Surrogate-model predictions

surrogate r²SCAN+rVV10 run on film of B2 NdHg (100) on hexagonal BN (0001) (remark: this method failed a lab check: work of separation) finished: work of separation per unit area = 0.34 J m-2
surrogate r²SCAN+rVV10 run on Al (001)/HfSiO₄ (100) (remark: this method failed a lab check: a work of adhesion's change between two substrates) finished: interface separation energy = 0.85 J m-2